README: all listed values are machine-learned estimates of what the stated method would give and should not be cited as calculations or measurements. Some random noise has been added.

ML-predicted HSE06 puts the binding energy E_b (neutral pair from neutral constituents, energy cost of separating the pair) for Pt on Si's site next to interstitial vanadium in diamond cubic Si (Fd-3m) at 1.8 eV.
Note that the ML-predicted HSE06 pairing energy (neutral defects, isolated defects minus complex) for a cobalt–silver defect pair (Co$_\text{Si}$–Ag$_\text{Ge}$) in zinc-blende Si$_{0.5}$Ge$_{0.5}$ (F$\bar{4}$3m, an ordered alloy) is 0.4 eV.
The ML-predicted HSE06 number for the binding energy (positive if they attract) (between neutral defects) of the Zn_i-Zr_i associate in zinc blende SiGe (F-43m, no. 216, ordered alloy phase) is about 0.87 eV.
ML-predicted HSE06 predicts the complex binding energy (positive = bound) for neutral defects for Cd_Si-Ti_i in diamond cubic Si (Fd-3m) to be about 1.97 eV.
ML-predicted HSE06 interstitial trapping energy for one S atom in an interstitial position bound to the Se4V complex in Si-I (remark: all defects neutral): 1.3 eV.
Question: For a Mo-vacancy complex in Si-I, what is the binding energy Eb (energy released on pairing) for neutral defects in ML-predicted HSE06? Answer: 2.4 eV.
The table lists the ML-predicted HSE06 association energy for neutral pair from neutral constituents (positive means attraction) for a complex of As at a substitutional site and a W interstitial in α-Ge as 0.2 eV.
Note that the ML-predicted HSE06 binding energy of the complex (> 0 is attractive) for neutral pair from neutral constituents for the O_Ge–Hf_i pair in Ge is 2.86 eV.
[ML-predicted HSE06] The pairing energy (neutral defects, positive = bound) for a pair made of a substitutional La impurity and an interstitial Ru atom in silicon is 2.49 eV.
Density functional theory with ML-predicted HSE06 puts the total complex binding energy (summed formation energies of the neutral constituents minus that of the neutral cluster) for the vacancy-dopant cluster S2MgV in diamond-cubic germanium (No. 227) at about 6.3 eV.
Applied to the Br-O pair (Br$_\text{Ge}$–O$_\text{i}$) in zinc-blende Si$_{0.5}$Ge$_{0.5}$ (chemically ordered alloy), ML-predicted HSE06 gives the binding energy (positive if they attract) (between neutral defects) as 2.26 eV.
According to ML-predicted HSE06, the binding energy of the complex for neutral defects (> 0 is attractive) for the (Ag_{Ge}–N_{i}) defect complex in diamond-cubic germanium equals 1.4 eV.
This section concerns Ag_Ge–W_Ge in zinc-blende Si0.5Ge0.5 (ordered alloy structure), whose complex binding energy for neutral defects (> 0 is attractive) in ML-predicted HSE06 is about 0.3 eV.
